Machine-learning estimates, not calculations

{"formula": "corundum (aluminum(III) oxide)", "case": "N–Na complex (N_i–Na_Al)", "xc": "ML-HSE06", "remark": "shallow levels aren't counted", "double donor level (2+/+) above E_v [eV]": 0.57}